crystal, theory, average linear thermal expansion coefficient at 300 K [ppm/°C]
kesterite Cu₂BeSnS₄, ML-r2SCAN, 9.7